Estimates, from a fitted model

ML-estimated formation enthalpy [eV/atom]:
Dy<sub>3</sub>InFeSe<sub>7</sub>, -1.48
ScO, -3.18
Mn<sub>2</sub>I<sub>6</sub>O<sub>19</sub>, -0.56
Zn<sub>2</sub>AlNbO<sub>6</sub>, -2.61
Ga<sub>2</sub>Pd [C2/c], -0.51
sodium lutetium fluoride, -3.97
SrWO<sub>3</sub> [Pnma], -2.59
V<sub>5</sub>S<sub>2</sub>, -0.69
HfCu [Cmcm], -0.19
NbAl<sub>1.55</sub>Cu<sub>0.45</sub>, -0.47
BaMg(SiO<sub>3</sub>)<sub>2</sub>, -3.32
Fe<sub>2</sub>Ge, -0.08
LiNdF<sub>4</sub>, -4.04
SiAg, 0.09
CaGaSiS<sub>4</sub>F, -1.70
PdPb [P6<sub>3</sub>/mmc], -0.37
RbFe(SO4)2, -1.77
Gd<sub>2</sub>O<sub>2</sub>(SeO<sub>4</sub>), -2.65
dibromine pentoxide, 0.03
NdNi4Ag, -0.24
Na<sub>4</sub>CdCl<sub>6</sub>, -1.91
ScInS<sub>3</sub>, -1.45
Li<sub>2</sub>ReBr<sub>6</sub>, -1.04
Fe<sub>3</sub>CrO<sub>6</sub>, -1.88